Learned estimates of DFT results.

crystal  symmetry  system  functional  remark  result
cubic Nd3SmGa8Si4 (1 1 0) surface  Pm-3m, #221  -  ML-r2SCAN  -  E_vac − EF 3.79 eV
rhombohedral BiAcS3  R3c, #161  interstitial S (S_i) diffusion, path: the easiest  ML-HSE06 on a learned potential's paths  -  migration energy 0.52 eV
fcc RuH (1 0 0) surface  -  -  ML-r2SCAN  -  E_surf 1.73 J m⁻²
C13H12N4O2  P21/m  -  ML-r2SCAN+rVV10  -  predicted electronic band gap 2.43 eV
sodium magnesium fluoride (001)/CaIr2P2(10-10) heterointerface  -  -  ML-r2SCAN+rVV10 with HSE06 band edges  -  valence band offset ΔEv (positive if lower in CaIr2P2) -6.60 eV
monoclinic CuFeGaO4  P21, #4  at 300 K  ML-r2SCAN+U  -  lattice contribution to thermal conductivity in the isotopically pure limit 8.4 W/m·K
Co3Sn3Ge3IrTe6  R-3  -  ML-r2SCAN  -  mh* 0.38 m₀
SrO2  I4/mmm  N on O's site  ML-r2SCAN with HSE06 band edges  further charges may be stable  (0/-) acceptor level above the valence band 3.14 eV